Surrogate-model predictions

Within ML-estimated r2SCAN+rVV10, Th (111) deposited on cubic TaN (100) is found to have an interface separation energy of 2.57 J/m^2. Within ML-estimated r2SCAN+rVV10, PbSe (110) deposited on TiO2 (110) [P42/mnm] is found to have an interface separation energy of 0.45 J/m^2. Within ML-estimated r2SCAN+rVV10, MoB (001) deposited on RbDyO2 (10-14) (remark: this method failed a lab check: work of separation) is found to have an interface separation energy of 0.96 J/m^2. Within ML-estimated r2SCAN+rVV10, P63/mmc Ti2GaN(0001) on I4/mcm CuAl2(101) is found to have an interface separation energy of 3.92 J/m^2. Within ML-estimated r2SCAN+rVV10, Fm-3m Co(100) on I41/amd ThSiO4(110) (remark: this method failed a lab check: work of separation) is found to have an interface separation energy of 1.19 J/m^2. Within ML-estimated r2SCAN+rVV10, PtGe (001) deposited on PdF4 (110) (remark: this method failed a lab check: work of separation) is found to have an interface separation energy of 2.79 J/m^2. Cu3NbS4 (110) deposited on Bi2SiO5 (110) was studied in ML-estimated r2SCAN+rVV10, where its interface separation energy equals 0.99 J/m^2. Within ML-estimated r2SCAN+rVV10, TiSi2 (001) [Fddd] deposited on Na2S (111) (remark: this method failed a lab check: work of separation) is found to have an interface separation energy of 0.85 J/m^2. Within ML-estimated r2SCAN+rVV10, I41md NbAs(001) on F-43m SiC(110) (remark: this method failed a lab check: work of separation) is found to have an interface separation energy of 4.36 J/m^2. Pt2Te3 (0001) deposited on BaMg2Sb2 (0001) was studied in ML-estimated r2SCAN+rVV10 (remark: this method failed a lab check: work of separation), where its interface separation energy equals 0.45 J/m^2. LaRh (010) deposited on Ti5Si3 (10-10) was studied in ML-estimated r2SCAN+rVV10, where its interface separation energy equals 2.64 J/m^2. Within ML-estimated r2SCAN+rVV10, Co2FeSi (111) deposited on Ti (0001) is found to have an interface separation energy of 5.34 J/m^2. Within ML-estimated r2SCAN+rVV10, SiC (110) [F-43m] deposited on Na3OCl (100) is found to have an interface separation energy of 2.54 J/m^2. AlF3 (01-12) deposited on LiZnN (110) was studied in ML-estimated r2SCAN+rVV10, where its interface separation energy equals 0.92 J/m^2. Within ML-estimated r2SCAN+rVV10, V (110) deposited on CuS2 (110) is found to have an interface separation energy of 4.87 J/m^2. P4/nmm Ba2OTe(001) on Cmc21 K2S3(010) was studied in ML-estimated r2SCAN+rVV10, where its interface separation energy equals 0.44 J/m^2. Within ML-estimated r2SCAN+rVV10, HgIn (10-14) deposited on hexagonal Co (10-10) is found to have an interface separation energy of 2.28 J/m^2. Within ML-estimated r2SCAN+rVV10, KNO3 (11-20) deposited on LiO (0001) is found to have an interface separation energy of 0.81 J/m^2. Nb3B4 (101) deposited on Sc2Si2O7 (110) was studied in ML-estimated r2SCAN+rVV10 (remark: this method failed a lab check: work of separation), where its interface separation energy equals 1.69 J/m^2. Within ML-estimated r2SCAN+rVV10, Pm-3m ScPt(110) on R-3m Bi2Te2S(0001) (remark: this method failed a lab check: work of separation) is found to have an interface separation energy of 0.94 J/m^2. ZrTe3 (001) deposited on Ti3Al (0001) was studied in ML-estimated r2SCAN+rVV10, where its interface separation energy equals 1.76 J/m^2. Im-3m Li(100) on P6/mmm NbB2(10-11) was studied in ML-estimated r2SCAN+rVV10, where its interface separation energy equals 2.15 J/m^2. Pt (111) deposited on Sr2Ge (001) was studied in ML-estimated r2SCAN+rVV10 (remark: this method failed a lab check: work of separation), where its interface separation energy equals 2.86 J/m^2. Within ML-estimated r2SCAN+rVV10, BaS3 (100) deposited on Y2GeO5 (10-1) is found to have an interface separation energy of 0.64 J/m^2.